Estimates, from a fitted model

For each compound: ML-estimated bulk modulus [gigapascals]; ML-estimated enthalpy of formation from the elements [eV per atom]; ML-estimated heat conductivity [W/mK]
Mn₄TlSm, 78 -0.13 3.36
HoI₃O₉, 45.1 -1.04 1.15
La₄As₃, 75 -1.47 2.30
Nb₃P, 209 -0.69 5.8
Zn₀.₉₁Cd₀.₀₉Se, 63 -0.85 5.5
GeMn₁₀BC₂, 156 -0.15 3.52
Fe₃Y₂Ge₃S₁₂, 55 -1.01 1.33
FeBaClF₄, 39.3 -3.01 1.86
Mg7Al4Ge6ZnO26, 159 -2.73 3.71
TmSmO₃, 154 -3.87 2.19
RbCrGe₂O₆, 92 -2.11 2.90
Cu₅Br₇, 24.2 -0.57 0.99
Ta5Al22 (space group Fdd2), 125 -0.24 28.9
Bi₁₂LaBa₄, 39.4 -0.68 4.94
Ir₃Cd₂CaO₉, 189 -1.35 3.24
MgZr, 63 -0.04 26.0
Mn₀.₆V₀.₄, 134 -0.23 15.4
Cr2O, 190 -1.09 10.9
V₃Sb₇, 80 -0.15 3.24
Ga₄Ti₅Sc₆C₂N₅, 156 -1.37 18.4
tetragonal WSrSe₄ (space group #88), 33.0 -0.89 1.36
Zr₂Al₂Te₇, 24.5 -0.85 1.01
monoclinic Mn₃Ba₂O₈ (space group #14), 111 -2.44 2.75
Fe₂Sm₂SrO₇, 159 -2.90 3.73